Approximate values from a learned model (not first-principles results):

With ML-r²SCAN, we obtain for amorphous Zn66Cr26Ga5In3 oxide (remark: a learned potential made the glass) a DC dielectric constant of 14.0.
With ML-r²SCAN+rVV10, we obtain for KNpTe4 in #125 a CBM effective mass of 1.14 mₑ.
With ML-r²SCAN, we obtain for Nb3V7Cu3Se2S14 in #164 a bulk elastic modulus of 88 GPa.
With ML-r²SCAN, we obtain for Si6Sn3Pd7Au14(001) in #75 an E_surf of 0.76 J/m^2.